Output of a DFT surrogate (not simulated directly)

compound, functional, interfacial energy γ [J/m^2]
ScNi2Ga on Ga2AsSb(001), ML-r²SCAN, 0.22
3C-SiC(110)–MgCu2 interface, ML-r²SCAN, 2.16
ErZn12 on c-BN(110), ML-r²SCAN, 3.44
InAlAs2(001)–MgIn interface, ML-r²SCAN, 0.20